tetragonal Sr₁₄Co₈Si₇Ag₂₈As₂₂ (P4̄m2, no. 115) | ML-r2SCAN | imaginary part of the dielectric constant due to interband transitions at 5 eV 6.68